Estimates, from a fitted model

Table. ML-estimated θ_D [K].
V0.95Ru1.05 400
Ba2Ta9PdO17 380
Co0.37Pd0.63 340
Ni0.59Co0.41 460
Bi3PtRh 160
BaAl3Au 300
CaBaSn2Cd2 210
W5PB2 410
Sr3Tm2Ag3As2P3 260
CeAs3Pd 270
CsLa10S16 [#3] 270
BaP2Au2 210
Rb2Ge3As3 200
P0.9Sb0.63As0.21Se 200
RuAl3 490